Machine-learning estimates, not calculations

AgCu₂PS₄ (010) on MoO₃ (100) by surrogate r2SCAN+rVV10 → work of separation 0.23 J/m²
LuN (100) on monoclinic ZrO₂ (11-1) by surrogate r2SCAN+rVV10 → work of separation 1.23 J/m²
ε-GaSe (0001) on Rb₂CaH₄ (001) by surrogate r2SCAN+rVV10 → work of separation 0.2 J/m²
Cr(110) on B-ended W2B(001) (CuAl2 structure) by surrogate r2SCAN+rVV10 (remark: this method has passed no lab check, and failed one on pairs that react) → work of separation 4.96 J/m²
Ga (010) on a SnO (001) substrate by surrogate r2SCAN+rVV10 (remark: this method failed a lab check: a work of adhesion's change between two substrates) → work of separation 0.4 J/m²
RbTmO₂ (0001) on CuInSe₂ (103) by surrogate r2SCAN+rVV10 → work of separation 0.44 J/m²
ThN (100) on Tc (10-11) by surrogate r2SCAN+rVV10 → work of separation 3.33 J/m²
TiAl (101) on Ti₂O₃ (0001) by surrogate r2SCAN+rVV10 → work of separation 2.34 J/m²
LaMg₃ (100) on Bi (0001) by surrogate r2SCAN+rVV10 → work of separation 1.35 J/m²
ScB₁₂ (110) on LaCuO₃ (11-20) by surrogate r2SCAN+rVV10 → work of separation 4.44 J/m²
Mo₂GaC (10-12) on Ba₂SnO₄ (001) by surrogate r2SCAN+rVV10 (remark: this method failed a lab check: work of separation) → work of separation 1.17 J/m²
NdAlO₃ (10-14) on ZnTiO₃ (10-14) by surrogate r2SCAN+rVV10 → work of separation 2.11 J/m²
Cs₂HgO₂ (001) on ZnSe₂ (100) by surrogate r2SCAN+rVV10 → work of separation 0.27 J/m²
Cu₃Au (111) on MgPd (111) by surrogate r2SCAN+rVV10 → work of separation 2.68 J/m²
YCu₅ (10-10) on BaMg₂Sb₂ (0001) by surrogate r2SCAN+rVV10 (remark: this method failed a lab check: work of separation) → work of separation 1.48 J/m²
TmMg (100) on Hf₅Si₃ (10-10) by surrogate r2SCAN+rVV10 → work of separation 3.05 J/m²
Lu (10-10) on ZrRh₃ (110) by surrogate r2SCAN+rVV10 → work of separation 4.97 J/m²
LaSn₃ (110) on TaO₂ (100) by surrogate r2SCAN+rVV10 → work of separation 1.07 J/m²
LiPd (10-11) on LiF (100) by surrogate r2SCAN+rVV10 (remark: this method failed a lab check: work of separation) → work of separation 0.56 J/m²
NbIr (100) on Ca₃AsN (100) by surrogate r2SCAN+rVV10 (remark: this method failed a lab check: work of separation) → work of separation 2.47 J/m²
K₂MgH₄ (001) on ZnSnAs₂ (110) by surrogate r2SCAN+rVV10 → work of separation 0.44 J/m²
HfN (100) on Mo₃Si (100) by surrogate r2SCAN+rVV10 → work of separation 3.04 J/m²
Ir (001) on an AlN (11−20) substrate by surrogate r2SCAN+rVV10 (remark: this method failed its lab check) → work of separation 3.13 J/m²
Al₂TiO₅ (011) on Ge (111) by surrogate r2SCAN+rVV10 → work of separation 0.48 J/m²
NdCd (110) on RuAl (110) by surrogate r2SCAN+rVV10 → work of separation 3.21 J/m²
PtTe₂ (0001) on β-Co (111) by surrogate r2SCAN+rVV10 → work of separation 1.79 J/m²
ZrPtGe (100) on KH (100) by surrogate r2SCAN+rVV10 (remark: this method failed a lab check: work of separation) → work of separation 1.2 J/m²
hexagonal NbN (10-12) on Mo₂GaC (10-12) by surrogate r2SCAN+rVV10 → work of separation 3.93 J/m²
Co₂AlSi₂ (01-11) on Co₂B (211) by surrogate r2SCAN+rVV10 → work of separation 3.84 J/m²
Pm-3m AuZn(100) on Fm-3m TiN(100) by surrogate r2SCAN+rVV10 → work of separation 2.2 J/m²
P4132 Ta3Al2C(100) on R-3c GaF3(01-12) by surrogate r2SCAN+rVV10 (remark: this method failed a lab check: work of separation) → work of separation 1.8 J/m²
R-3m AgInO2(01-12) on Fm-3m GeTe(100) by surrogate r2SCAN+rVV10 → work of separation 0.83 J/m²